Surrogate-model predictions

According to surrogate HSE06, one La atom in place of a host Si atom paired with an empty Si lattice site at nearest-neighbour distance in beta-Si3N4 (P63/m) (remark: shallow levels aren't counted) has a CBM-referenced depth of ε(-2/-3) of 3.1 eV.
According to ML-predicted HSE06, N on C's site next to Na on C's site in 3C-SiC (remark: shallow levels aren't counted) has a position of the +3/+2 level above the VBM of 0.18 eV.
According to estimated HSE06, Al on Sn's site next to Si on Sn's site in rutile SnO2 (P42/mnm) has a binding energy at E_F = the conduction band's bottom of 0.07 eV.
At the ML-predicted HSE06 level, the Be_i defect immediately neighbouring one Te atom in place of a host N atom in wurtzite GaN shows a binding energy when E_F lies at the valence band's top of -1.05 eV.
At the surrogate HSE06 level, the first-neighbour pair formed by substitutional I on the O site and La substituting for Y in cubic Y2O3 (Ia-3) (remark: shallow levels aren't counted) shows a ε(+1/-1) measured down from the conduction band edge of 0.88 eV.
According to ML-predicted HSE06, Zn on the Si sublattice as a nearest neighbour of Pd at a site normally held by Si in diamond cubic Si has a binding energy (positive if they attract) (Pd_Si(0) + Zn_Si(-1) → Pd_Si–Zn_Si(-1)) of 1.36 eV.
According to estimated HSE06, mobile interstitial H carrying total charge -1 in wurtzite ZnO has a rate-limiting migration barrier of 1.17 eV.
At the ML-HSE06 level, the 1NN complex of one Mg atom in place of a host Ca atom with an interstitial Na atom in fluorite CaF2 (remark: shallow levels aren't counted) shows an energy of the 0/-1 transition above the valence band top of 9.16 eV.